Surrogate-model predictions

Q: What does ML-estimated r²SCAN+rVV10 give for bismuth diselenide (100) covered by α-W (100) (remark: this method failed a lab check: work of separation)?
A: The work of separation is 3.4 J m-2.

Task: estimate the ML-estimated r²SCAN+rVV10 result for aluminum nitride (0001)A covered by tantalum arsenide (101) (remark: this method failed a lab check: work of separation).
Answer: work of separation 2.6 J m-2

Task: estimate the ML-estimated r²SCAN+rVV10 result for cobalt monosilicide (111) covered by molybdenum digermanide (001).
Answer: work of separation 4 J m-2

Q: What does ML-estimated r²SCAN+rVV10 give for Zr2InN (0001) covered by Ta3S2 (010)?
A: The work of separation is 2.3 J m-2.

Q: What does ML-estimated r²SCAN+rVV10 give for terbium nitride (100) covered by Nb2Se (001) (remark: this method failed a lab check: work of separation)?
A: The work of separation is 1.5 J m-2.

Q: What does ML-estimated r²SCAN+rVV10 give for tungsten ditelluride (001) covered by HfRu (110)?
A: The work of separation is 1.6 J m-2.

Q: What does ML-estimated r²SCAN+rVV10 give for Ta2Se (001) covered by tantalum carbide (100)?
A: The work of separation is 0.8 J m-2.

Task: estimate the ML-estimated r²SCAN+rVV10 result for P-62m Pd2Si(0001) on P-3m1 HfS2(0001) (remark: this method failed a lab check: work of separation).
Answer: work of separation 1 J m-2

Task: estimate the ML-estimated r²SCAN+rVV10 result for titanium disilicide (001) [Cmcm] covered by YAg (100).
Answer: work of separation 2.8 J m-2

Task: estimate the ML-estimated r²SCAN+rVV10 result for Fm-3m Rh(100) on Fm-3m LaN(100) (remark: this method failed a lab check: work of separation).
Answer: work of separation 2.8 J m-2

Task: estimate the ML-estimated r²SCAN+rVV10 result for P63/mmc Tc(10-11) on Pnma BaI2(100) (remark: this method failed a lab check: work of separation).
Answer: work of separation 1 J m-2

Task: estimate the ML-estimated r²SCAN+rVV10 result for Fm-3m Ni(100) on Pbca ZnSb(100) (remark: this method failed a lab check: work of separation).
Answer: work of separation 2.8 J m-2